Machine-learning estimates, not calculations

P42/mnm TiO2(100) on P-3m1 MgI2(0001) by estimated r²SCAN+rVV10 → ideal work of separation 0.21 J/m2
TbAs(100) with a Zr5Si3(10-10) overlayer by estimated r²SCAN+rVV10 → ideal work of separation 2.28 J/m2
P4/mmm CoPt(100) on Pm-3m CsCl(110) by estimated r²SCAN+rVV10 (remark: this method failed a lab check: work of separation) → ideal work of separation 0.71 J/m2
AgMg(110)/Ta3N5(011) (pseudobrookite type) by estimated r²SCAN+rVV10 (remark: this method failed its lab check) → ideal work of separation 1.13 J/m2
Ir(001)/TiSi2(111) (C49 structure) by estimated r²SCAN+rVV10 (remark: this method has passed no lab check, and failed one on pairs that react) → ideal work of separation 4.74 J/m2
Nb(100) with a Lu(10-10) overlayer by estimated r²SCAN+rVV10 → ideal work of separation 3.25 J/m2
SnF3(100) with an YCuO2(11-22) overlayer by estimated r²SCAN+rVV10 → ideal work of separation 1.07 J/m2
Tm(10-11) with a Zr2Si(211) overlayer by estimated r²SCAN+rVV10 → ideal work of separation 2.76 J/m2
BaSnO3(100) with a ScF3(110) overlayer by estimated r²SCAN+rVV10 → ideal work of separation 0.9 J/m2
KPrTe2(0001) with a ZrB2(10-11) overlayer by estimated r²SCAN+rVV10 (remark: this method failed a lab check: work of separation) → ideal work of separation 0.45 J/m2
Ag2F(10-10) with a TiTc(111) overlayer by estimated r²SCAN+rVV10 → ideal work of separation 3.19 J/m2
Nb(110)/MoN-terminated MoN(11−20) (δ-MoN type) by estimated r²SCAN+rVV10 (remark: this method has passed no lab check, and failed one on pairs that react) → ideal work of separation 4.54 J/m2
Cs2P3(001) with a NiGe(001) overlayer by estimated r²SCAN+rVV10 (remark: this method failed a lab check: work of separation) → ideal work of separation 0.39 J/m2
monoclinic MoO2(010) with an YB6(111) overlayer by estimated r²SCAN+rVV10 → ideal work of separation 2.21 J/m2
BaNbO3(100) with a LaCu2(10-10) overlayer by estimated r²SCAN+rVV10 → ideal work of separation 2.51 J/m2
LaSe(100) with a TaTe4(100) overlayer by estimated r²SCAN+rVV10 → ideal work of separation 1.16 J/m2